Estimates, from a fitted model

# ML-estimated enthalpy of formation [eV/atom]
Se0.01Te0.99F4 is -2.09
ClCO2 is -0.59
Li3Ca2 is -0.03
InTiS2 is -1.14
LiBBr4 is -1.03
OsCd2 is 0.22
SiPt3 is -0.59
CsReTe4 is -0.34